| crystal | symmetry | system | theory | remark | result |
|---|---|---|---|---|---|
| CuGaHgS₃ | C222₁ | (011) slab | ML-r²SCAN | - | E_vac − E_VBM 5.44 eV |
| B₆H₇NO₂S | R3 | vacant H site | ML-DD-RSH-CAM | further charges may be stable | charge-state transition level (+/0) referenced to the VBM 2.46 eV |
| Fe₅Ge | Cmmm | Fe–Ge antisite pair, charge: 0 | ML-r²SCAN | - | energy required to interchange two atoms on nearby lattice sites 0.02 eV |
| amorphous SiO₂/HfO₂ with a mixed-oxide dipole layer (75% Li, 25% Ga) | - | - | ML-r²SCAN | a learned potential made the glass; this method failed a lab check; the HfO2 is largely crystalline | shift in threshold voltage -0.702 V |
| BaInNbO₆Ti | R-3 | - | ML-r²SCAN | - | electronic dielectric permittivity ε_el (r2SCAN meta-GGA) 5.58 |
| BaTiO₃–Sr₀.₅Pb₀.₅Zr₀.₅Ge₀.₅O₃ heterointerface (substrate: YLuO₃(001)) | - | - | an ML model of a dielectric-dependent hybrid+SOC | this method failed a lab check | valence band offset E_v(BaTiO₃) − E_v(Sr₀.₅Pb₀.₅Zr₀.₅Ge₀.₅O₃) -0.39 eV |
| Sr3B2Co4DyO15 | R3m | neutral O vacancy, O-rich | ML-r²SCAN | - | ΔE_f 0.30 eV |
| β-(AlₓGa₁₋ₓ)₂O₃ (x = 0.375)–β-AlₓIn₁₋ₓGaO₃ (x = 0.75) heterointerface (substrate: β-Ga₂O₃(001)) | - | - | an ML model of a dielectric-dependent hybrid+SOC | this method failed a lab check | conduction band offset E_c(β-Al₀.₇₅In₀.₂₅GaO₃) − E_c(β-Al₀.₇₅Ga₁.₂₅O₃) -0.20 eV |